{"compound": "a-Ge51Te38Se11 (at.%)", "method": "ML-r2SCAN with HSE06's shift", "remark": "a learned potential made the glass; this method failed a lab check", "predicted optical band gap (Tauc) [eV]": 0.40}
{"compound": "Ge2FeSbO8", "space_group": "Cmmm", "method": "ML-HSE06", "predicted band gap [eV]": 3.33}
{"compound": "Ba3Zn2", "space_group": "P4/mmm", "method": "ML-r²SCAN", "plasma frequency [eV]": 3.22}
{"compound": "ZnS(001) contacted by ScGa2", "method": "ML-r2SCAN with HSE06 band edges", "remark": "this method failed a lab check", "Schottky barrier height for electrons [eV]": 0.97}
{"compound": "amorphous Al0.6Si0.4O1.7 on In2AsP", "method": "ML-r2SCAN with hybrid band edges, after melting in r2SCAN", "remark": "this method failed a lab check", "conduction band offset (Al0.6Si0.4O1.7 relative to In2AsP) [eV]": 4.04}
{"compound": "Zn4SiN4", "space_group": "P63mc", "system": "interstitial Li", "method": "an ML model of the study of a defect (r2SCAN, against HSE06's band edges, with one trapped carrier's self-interaction removed)", "remark": "further charges may be stable", "energy of formation of the defect with the Fermi energy at the gap centre, in the growth limit that favours it [eV]": 0.78}
{"compound": "CdS1−xSex (x = 0.6875)–CdxMg1−xSe (x = 0.8125) heterointerface, pseudomorphic on GaSb(001)", "method": "ML-HSE06 with spin–orbit coupling", "remark": "this method failed a lab check", "VBO (CdS0.3125Se0.6875 relative to Cd0.8125Mg0.1875Se) [eV]": 0.03}
{"compound": "Fm-3m Cu(110)/P-3m1 Nd2O3(0001) interface", "method": "ML-r2SCAN+rVV10 with HSE06 band edges", "remark": "this method failed a lab check; 4f levels left out", "Schottky barrier height for electrons [eV]": 1.90}
{"compound": "Zn9PtAu8Sn9", "space_group": "I-4m2", "system": "(100) surface", "method": "an ML model of the study of adsorption in HSE06 (starting from r2SCAN's structures)", "E_ads of CO (HSE06) [eV]": -0.70}
{"compound": "AgSb2", "space_group": "Fm-3m", "method": "ML-PBEsol with spin–orbit coupling", "bulk resistivity at room temperature [μΩ cm]": 15.9}
{"compound": "Ta(110) on CuAlO2(01−12) (delafossite structure)", "method": "ML-r2SCAN+rVV10 with HSE06 band edges", "Schottky barrier height for electrons [eV]": 1.77}
{"compound": "monolayer HfSe2 on a Pd(110) electrode", "method": "ML-r2SCAN+rVV10", "unrelaxed work of adhesion [J/m²]": 1.41}